Calculated results with some random noise added

formula  symmetry  case  theory  remark  result
wurtzite GaN  P63mc  1NN complex of the Fe-on-Ga substitution with As substituting for N  approximate HSE06  -  complex binding energy, As_N(+1) + Fe_Ga(0) → As_N–Fe_Ga(+1) 1.08 eV
baddeleyite-type HfO2  -  Lu at a site normally held by Hf in the first coordination shell of substitutional Y on the Hf site  approximate HSE06  -  binding energy of the pair in charge state 0 1 eV
bixbyite In2O3  Ia-3  N_O-F_i complex  approximate HSE06  N_O–F_i can rearrange into a lower defect; F_i can rearrange into a lower defect  energy lowering upon pairing, N_O(-1) + F_i(-1) → N_O–F_i(-2) -0.21 eV
monoclinic ZrO2  -  complex of a fluorine atom occupying an oxygen site and titanium replacing a zirconium atom  approximate HSE06  -  neutral-state association energy 2.06 eV
zinc-blende CdTe  F-43m  complex of Ag on the Cd site and In on the Cd site  approximate HSE06  -  neutral-state association energy 1.26 eV
zinc-blende SiGe  -  antimony in place of one silicon atom next to interstitial oxygen, an ordered alloy  approximate HSE06  -  defect-pair binding energy for Sb_Si(+1) + O_i(0) + 2 e⁻ → Sb_Si–O_i(-1) -0.06 eV
4H-SiC  P63mc  substitutional As on the Si site directly beside one Cl atom in place of a host C atom  approximate HSE06  -  stabilization energy of the pair in As_Si(+1) + Cl_C(+1) → As_Si–Cl_C(+2) 1.1 eV
beta-Ga2O3  C2/m  complex of the V_Ga defect and F at a site normally held by O at nearest-neighbour separation  approximate HSE06  v_Ga can rearrange into a lower defect  binding energy (positive if they attract) (between neutral defects) 4.61 eV
wurtzite AlN  -  Si_Al-V_N pair  approximate HSE06  -  binding energy (positive if they attract) (Si_Al(+1) + v_N(-1) → Si_Al–v_N(0)) 1.04 eV
hafnon, HfSiO4  -  B on the Si site next to P on the Si site  approximate HSE06  -  binding energy (positive if they attract) (B_Si(+1) + P_Si(+1) → B_Si–P_Si(+2)) -0.2 eV
θ-Al2O3  -  Hf on the Al sublattice adjacent to Si substituting for Al  approximate HSE06  -  charge-conserving binding energy for Hf_Al(-1) + Si_Al(+1) → Hf_Al–Si_Al(0) 1.45 eV
zinc-blende GaAs  F-43m  Be on Ga's site next to Ga on As's site  approximate HSE06  -  binding energy associated with Be_Ga(-1) + Ga_As(+1) + h⁺ → Be_Ga–Ga_As(+1) 0.66 eV
diamond cubic Si  Fd-3m  Zn on Si's site next to a vacancy of Si  approximate HSE06  -  binding energy (positive if they attract) (Zn_Si(0) + v_Si(0) → Zn_Si–v_Si(0)) 2.21 eV
2H-WS2  P63/mmc  C on S's site next to N on S's site  approximate HSE06  C_S–N_S(-2) has its parts in two layers  pair binding energy (C_S(-1) + N_S(-1) → C_S–N_S(-2)) -0.74 eV
Hf0.5Zr0.5O2 in hafnia's polar orthorhombic form, with Hf and Zr in alternate (001) planes  -  W on the Hf sublattice directly beside the La-on-Zr substitution  approximate HSE06  -  binding energy (Fermi level at mid-gap) 0.59 eV
α-quartz SiO2  -  Al on Si's site next to Hf on Si's site  approximate HSE06  the host may rearrange around Al_Si–Hf_Si(+1)  energy released by the reaction Al_Si(+1) + Hf_Si(0) → Al_Si–Hf_Si(+1) -0.03 eV